Within ML-DFT (r2SCAN), RhPd2PtB2 (space group Pmc21) is found to have a lowest free-carrier plasma energy of 3.6 eV.